Rough figures, taken from calculations and perturbed at random

Q: What does approximate DFT-HSE06 give for the V_O defect in monoclinic hafnium oxide (P2_1/c, monoclinic)?
A: The (2-/-) charge transition level above the VBM is 5.65 eV.